ML-r2SCAN gives the (111) facet of Nb2EuNaO6 (Fm-3m) a work function of 2.63 eV.

ML-r2SCAN gives AcBiOS2 (P4/nmm) a r2SCAN-calculated ε_inf of 11.6.